Values estimated by a neural network for real and hypothetical materials (not first-principles results):

ML-r2SCAN+rVV10 with HSE06 band edges run on Ni(111) on top of CaTiO3(100) finished: electron barrier height = 0.24 eV
ML-r2SCAN+rVV10 with HSE06 band edges run on Ce(111) on top of rutile-type GeO2(101) finished: electron barrier height = 0.30 eV
ML-r2SCAN+rVV10 with HSE06 band edges run on CuPd(110) on top of Li3PO4(110) finished: electron barrier height = 4.96 eV
ML-r2SCAN+rVV10 with HSE06 band edges run on AgMg(110) on top of NaF(110) finished: electron barrier height = 2.00 eV